Machine-learning estimates, not calculations

ML-predicted HSE06 gives substitutional Zr on the Al site adjacent to substitutional Ca on the Al site in theta-Al₂O₃ (remark: shallow levels aren't counted) a transition level above valence band (+2/+1) of 0.08 eV.